crystal	functional	remark	unrelaxed work of separation [J/m²]
Zr3Ta on amorphous ZrO2 with 2 O/nm² between them	ML-r²SCAN	a learned potential made the glass	4.13
interface between Ta₃Be and ZrO₂	ML-r²SCAN	a learned potential made the glass	3.69
crystalline ZrN on amorphous SiO2	ML-r²SCAN	a learned potential made the glass	1.42
interface between crystalline Co and HfO₂, with 4.5 interfacial O atoms per nm²	ML-r²SCAN	a learned potential made the glass	2.30
interface between crystalline V₃TaN₄ and HfO₂	ML-r²SCAN	a learned potential made the glass	1.95
interface between Ru₃Ta and ZrO₂	ML-r²SCAN	a learned potential made the glass	2.58
Pt3Rh on amorphous ZrO2	ML-r²SCAN	a learned potential made the glass	1.57
interface between Pt₃Ga and SiO₂	ML-r²SCAN	a learned potential made the glass	0.30
interface between Ta₃Rh and HfO₂	ML-r²SCAN	a learned potential made the glass	3.20
ZrAl on amorphous ZrO2	ML-r²SCAN	a learned potential made the glass	3.14
interface between AgRe and HfSiO₄	ML-r²SCAN	a learned potential made the glass	0.39
interface between ScFe and Al₂O₃	ML-r²SCAN	a learned potential made the glass	3.32
interface between V₃Ta and Al₂O₃, with 7 interfacial O atoms per nm²	ML-r²SCAN	a learned potential made the glass	2.02
interface between crystalline TaPtN₂ and HfO₂, with 2 interfacial O atoms per nm²	ML-r²SCAN	a learned potential made the glass	2.70
Mo3Si on amorphous Al2O3	ML-r²SCAN	a learned potential made the glass	1.62
interface between crystalline Al and ZrO₂, with 4.5 interfacial O atoms per nm²	ML-r²SCAN	a learned potential made the glass	3.33